Nb2CS2 contact to BiOI monolayer / ML-r2SCAN+rVV10 with HSE06 band edges (remark: this method failed a lab check) / ΦBn 0.89 eV